Surrogate-model predictions

ML-HSE06 gives In replacing a Si atom paired with Te replacing a C atom in 4H-SiC a binding energy for E_F pinned at mid-gap of 1.08 eV.